* NiPd3Au4 (I4/mmm, no. 139): ML-r2SCAN Drude plasma frequency 4.73 eV
* Y2C3 (100)/CoSi (111), fit 4: ML-r²SCAN+rVV10 (remark: this method failed a lab check) W_sep 3.00 J/m²
* P21 Te2O5(001) on Fm-3m SrCl2(110): ML-r²SCAN+rVV10 (remark: this method failed a lab check) W_sep 0.45 J/m²
* MgCu2F6 (P-31m, no. 162): ML-r2SCAN mh 19.4 m0
* 54.8La2O3·19.1Bi2O3·13.9TiO2·12.2BaO glass: ML-r²SCAN+rVV10 (remark: a learned potential made the glass) density 6.49 g/cm^3
* Ca2Th2C5 (Pbam, no. 55): ML-r2SCAN bulk modulus B0 88 GPa
* MgNbN2 (P-1, no. 2), neutral N vacancy, μ_N at the N-rich limit: ML-r2SCAN formation energy 2.95 eV
* Sr8Fe12O24TeSe (P-43m, no. 215): ML-HSE06 heat of formation -2.07 eV atom⁻¹
* Ba3PdSe2 (Immm, no. 71): ML-r²SCAN+rVV10 elastic shear modulus 19.7 GPa
* Y/c-BN (110): ML-r2SCAN interfacial energy 1.04 J/m²
* Cd2SnGeP4 (I-4), In on Cd's site: ML-HSE06 (remark: further charges may be stable) charge-state transition level (0/+) referenced to the VBM 1.43 eV
* CuBSe2 (I-42d, no. 122), Be at the B position, at the defect's most favorable μ limit: ML-r²SCAN with HSE06 band edges (remark: further charges may be stable) formation energy (EF = Eg/2) -0.79 eV
* LaAlO3/KTaO3 interface (substrate: NaTaO3(001)): an ML model of a dielectric-dependent hybrid+SOC (remark: this method failed a lab check) electron barrier from the first layer into the second layer -1.83 eV
* Sr0.5Ca0.5SnO3/LaAl0.5Sc0.5O3 interface (substrate: SrTiO3(001)): an ML model of a dielectric-dependent hybrid+SOC (remark: this method failed a lab check) hole barrier from the first layer into the second layer -0.72 eV
* Co2Ni5PdRh3 (Pnnm, no. 58): ML-r2SCAN estimated band gap Eg 0.00 eV
* La2CaMoO6 (P-1, no. 2): ML-r²SCAN+U and HSE06 static k value 23.7